Rough figures, taken from calculations and perturbed at random.

Applied to the complex formed by a carbon substitutional on oxygen and a silicon substitutional on hafnium (C_{O}–Si_{Hf}) in monoclinic hafnium dioxide (No. 14) (remark: C_O–Si_Hf(+6) has rearranged away from the named sites; C_O–Si_Hf(+6) may not be converged), approximate r2SCAN meta-GGA gives the metastable transition level ε(5+/6+) measured from the VBM as 2.3 eV.
Question: For the complex formed by a silicon substitutional on aluminum and a silicon substitutional on aluminum (Si_{Al}–Si_{Al}) in wurtzite aluminium nitride (No. 186), what is the metastable transition level ε(0/1+) measured from the VBM in approximate HSE06 hybrid DFT? Answer: about 4.79 eV.
For the complex formed by a boron substitutional on silicon and a phosphorus substitutional on silicon (B_{Si}–P_{Si}) in hafnium orthosilicate (HfSiO4) (No. 141), we find the approximate r2SCAN meta-GGA metastable transition level ε(1−/0) measured from the VBM to be 6.52 eV.
The predicted metastable transition level ε(0/1+) measured from the VBM for the complex formed by a hafnium substitutional on lanthanum and a zirconium substitutional on lanthanum (Hf_{La}–Zr_{La}) in hexagonal lanthanum(III) oxide (No. 164), using approximate r2SCAN meta-GGA, is 3.76 eV.
In the approximate HSE06 hybrid DFT description of the complex formed by a nitrogen substitutional on oxygen and a scandium substitutional on hafnium (N_{O}–Sc_{Hf}) in ordered Hf0.5Zr0.5O2 (No. 7, modeled as an ordered alloy), the metastable transition level ε(1−/0) measured from the VBM is about 2.1 eV.
With exchange and correlation described by approximate HSE06 hybrid DFT, the metastable transition level ε(2−/1−) measured from the VBM for C on N's site next to interstitial H in h-BN (P63/mmc) (remark: C_N–H_i(-2) is lower with its parts further apart) is 4.34 eV.
Here the metastable transition level ε(2−/1−) measured from the VBM for the complex formed by a niobium substitutional on tin and a tin vacancy defect (Nb_{Sn}–Vac_{Sn}) in tetragonal rutile stannic oxide (remark: Nb_Sn–v_Sn can rearrange into a lower defect) is given by approximate r2SCAN meta-GGA as 0.73 eV.
For the complex formed by a hafnium substitutional on yttrium and a silicon substitutional on yttrium (Hf_{Y}–Si_{Y}) in cubic yttrium(III) oxide (No. 206), the metastable transition level ε(0/1+) measured from the VBM expected from approximate r2SCAN meta-GGA is about 3.42 eV.
The entry for Mg on Si's site next to O on N's site in β-Si3N4 (P63/m) (remark: the host may rearrange around Mg_Si–O_N(-3)) records the approximate HSE06 hybrid DFT metastable transition level ε(3−/2−) measured from the VBM as about 5.00 eV.
The metastable transition level ε(0/1+) measured from the VBM that approximate r2SCAN meta-GGA assigns to the complex formed by a magnesium substitutional on copper and a magnesium substitutional on copper (Mg_{Cu}–Mg_{Cu}) in cuprite dicopper oxide (remark: the host may rearrange around Mg_Cu–Mg_Cu(0)) is about 1.0 eV.
This section concerns the complex formed by a chlorine substitutional on oxygen and a fluorine substitutional on oxygen (Cl_{O}–F_{O}) in α-aluminium oxide, whose metastable transition level ε(0/1+) measured from the VBM in approximate r2SCAN meta-GGA is about 6.22 eV.
Here the metastable transition level ε(0/1+) measured from the VBM for Mg on Hf's site next to N on O's site in HfZrO4 (Pc, an ordered alloy) (remark: the host may rearrange around Mg_Hf–N_O(0)) is given by approximate HSE06 hybrid DFT as about 2.52 eV.
Approximate r2SCAN meta-GGA predicts the metastable transition level ε(1+/2+) measured from the VBM for the complex formed by a sulfur substitutional on oxygen and fluorine in an interstitial position (S_{O}–F_{i}) in quartz (silicon dioxide) (No. 154) to be about -1.26 eV.
Modelling the complex formed by a silicon substitutional on gallium and interstitial oxygen (Si_{Ga}–O_{i}) in β-gallia with approximate HSE06 hybrid DFT, one finds that the metastable transition level ε(0/1+) measured from the VBM is 3.20 eV.
Here the metastable transition level ε(1+/2+) measured from the VBM for the complex formed by a tin substitutional on silicon and an oxygen vacancy defect (Sn_{Si}–Vac_{O}) in alpha-quartz silicon dioxide (No. 154) (remark: Sn_Si–v_O(+2) may not be converged) is given by approximate HSE06 hybrid DFT as 2.04 eV.
For the metastable transition level ε(1+/2+) measured from the VBM of O on As's site next to interstitial H in zinc-blende AlAs (F-43m), approximate HSE06 hybrid DFT yields 0.5 eV.
The approximate HSE06 hybrid DFT result for the metastable transition level ε(1−/0) measured from the VBM of the complex formed by a zirconium substitutional on indium and interstitial oxygen (Zr_{In}–O_{i}) in bixbyite indium sesquioxide (No. 206) is about 1.93 eV.
Based on approximate r2SCAN meta-GGA, the metastable transition level ε(4+/5+) measured from the VBM for the complex formed by a carbon substitutional on oxygen and hydrogen in an interstitial position (C_{O}–H_{i}) in ordered Hf0.5Zr0.5O2 (No. 7, modeled as an ordered alloy) is estimated at 2.78 eV.
